rhombohedral bismuth chloride (BiCl<sub>3</sub>) [No. 148]; ML-r²SCAN with spin–orbit coupling; conduction band spin-splitting energy 0.0 meV
orthorhombic magnesium mercury telluride Mg<sub>2</sub>HgTe<sub>3</sub> [No. 43]; ML-r²SCAN with spin–orbit coupling; conduction band spin-splitting energy 0.0 meV